Estimates, from a fitted model

ML-estimated Debye temperature [kelvin]
Ca0.4Sr0.6Mn2P2 is 337
LaIrC2 is 330
BaHfNb is 147
GaPPd (P-62m) is 287
DyNiSn2 is 252
La0.9Nd0.1Cu0.4Te2 (Pbcm) is 214
DyFeIn5 is 235
V4FeCoS8 is 388
GeLiLu is 327
EuPtTe2 is 158
Ca5In2Rh6 is 261
SiIr2C2 (Cc) is 335
Ce2Mn17 is 356
Gd0.8Y0.2 is 181
CuRh2S3.46Te0.54 is 255
TbRh4P12 is 498
FeAsS3 is 265
NbGeS2 (P63/mmc) is 315
La0.01Nd0.99MnSi2 is 400
K(NiO)2 is 321
Mn0.28Nb0.72 is 355
GeSn4 is 214
VSi is 651
Nb0.1Ta0.9 (Im-3m) is 253
Tb5Ni2Ag4 is 194
Ti6YbSn6 is 341
Cd2H11Ti6N2Cl5O3 is 298
Nb4SiPd0.1Ni0.9 is 408
CsBi3Te5 is 142
BaGe2O6Zn is 373
BaZrAs (Pnma) is 231
GdAlTe is 233